Machine-learning estimates, not calculations

Q: What does ML-predicted r2SCAN give for the +1 state of the interstitial Pd atom in Al2O3 (R-3c) (corundum)?
A: The migration enthalpy is 1.9 eV.

Task: estimate the estimated HSE06 result for Au interstitial in the 0 charge state in diamond.
Answer: migration barrier 4.64 eV

Q: What does ML-estimated HSE06 give for the -5 state of the Ga_Ge-V_Ge pair in GeO2 (rutile)?
A: The migration barrier is 2.55 eV.

Task: estimate the ML-estimated r2SCAN result for Ge atom at an interstitial site [+4] in BeO (P63mc) (wurtzite).
Answer: rate-limiting migration barrier 2.64 eV

Q: What does estimated r2SCAN give for Ge migration by the interstitial mechanism in ZnS (F-43m) (zinc-blende, charge 0)?
A: The long-range migration barrier is 0.73 eV.

Task: estimate the surrogate HSE06 result for the N interstitial in the -2 charge state in SiC (4H).
Answer: rate-limiting migration barrier 2.37 eV